| crystal | space group | theory | max. longitudinal piezo voltage constant g [mV m/N] |
|---|---|---|---|
| LuInMg2S5 | Cmc21, #36 | ML-r²SCAN+rVV10 and r²SCAN | 85 |